Machine-learning estimates, not calculations

LaAlO<sub>3</sub>(11-20) (R-3c) on top of BiVO<sub>4</sub>(010) (Pbcn) by ML-r²SCAN+rVV10 -> W<sub>sep</sub> 1 J/m²
Cu<sub>2</sub>S(100) (P4<sub>3</sub>2<sub>1</sub>2) on top of InGaP<sub>2</sub>(100) (P-4m2) [zincblende (110)] by ML-r²SCAN+rVV10 -> W<sub>sep</sub> 0.7 J/m²
TiSi<sub>2</sub>(111) (Fddd) on top of Ba<sub>2</sub>TiO<sub>4</sub>(001) (P2<sub>1</sub>/c) by ML-r²SCAN+rVV10 (remark: this method failed a lab check: work of separation) -> W<sub>sep</sub> 1 J/m²
Nb<sub>3</sub>Ge(100) (Pm-3n) on top of La<sub>2</sub>O<sub>3</sub>(01-11) (P-3m1) by ML-r²SCAN+rVV10 (remark: this method failed a lab check: work of separation) -> W<sub>sep</sub> 1.6 J/m²